Zr4GaAg4Sn4Au3 in #8
functional: ML-r2SCAN meta-GGA
mean acoustic wave velocity: 2.2 km/s

Sr6CaZn2 in #12
functional: ML-r2SCAN meta-GGA
mean acoustic wave velocity: 1.9 km/s